Estimates, from a fitted model

For each compound: ML-estimated C_44 [GPa]; ML-estimated room-temperature thermal conductivity [W/(m K)]
ordered Li0.5Na1.5CrO4, 22.1, 2.31
V0.73Cr0.27, 38.7, 36.8
Rb2AgBiCl6, 7.9, 0.433
Cu0.71Rh1.29, 121, 60
ClNi3, 38.7, 30.1
Cr0.63Re0.37O2, 122, 12.3
Ba8Eu3Se9S2, 18.8, 1.49
Er6Al23, 41.8, 28.1